At the ML-r²SCAN level, tetragonal GaAu2Si2 in I4_1/a, no. 88 shows a real relative permittivity (n² − k²) at 633 nm of 1.4.

At the ML-r²SCAN with HSE06 band edges level, substitutional Mg on the Ga site in monoclinic Ga2Cu2SeS3 in C2, no. 5 (at the defect's most favorable μ limit) (remark: further charges may be stable) shows an E_f(q = 0, EF = E_VBM) of 1.04 eV.

At the ML-r²SCAN level, monoclinic Au6ZnTa3Zr11 in Cm, no. 8 shows a maximum plasma energy ħω_p of 2.78 eV.

According to ML-r²SCAN+rVV10, orthorhombic PdSe4 in Pmna, no. 53 has a small-sphere absorption in water over the 700–1350 nm range of 5.14 μm²/μm³.

At the ML-r²SCAN+rVV10 level, a neutral S vacancy defect in monoclinic ZrPtBa3S6 in C2/c, no. 15 (S-rich limit) shows a formation energy before relaxation of 3.48 eV.

At the ML-r²SCAN+rVV10 level, triclinic C10H8N2O4Te in P-1, no. 2 shows a m*_DOS,h of 6.1 m_0.

At the ML-r²SCAN+U level, rhombohedral U4Rb3O12 in R-3m, no. 166 shows an elastic stiffness constant C44 of 52.8 GPa.

At the ML-r²SCAN level, trigonal In2Ti3P4 in P-3m1, no. 164 shows an atomisation energy per atom of 4.44 eV per atom.

According to ML-r²SCAN, cubic Pt9InSc9Zr in Fm-3m, no. 225 has a reflectivity at the dip of 20.2 %.

At the ML-r²SCAN level, orthorhombic TeO3 in Cmcm, no. 63 shows a summed IR intensity ΣI_IR of 3172 km/mol.

According to ML-GW (G0W0 from r²SCAN), trigonal Mo2SnO8 in P-3m1, no. 164 has an estimated minimum vertical band gap in the presence of SOC of 6.16 eV.

According to ML-r²SCAN, tetragonal Ga4AuMo5 in P4/mmm, no. 123 has a real relative permittivity (n² − k²) at 633 nm of 2.7.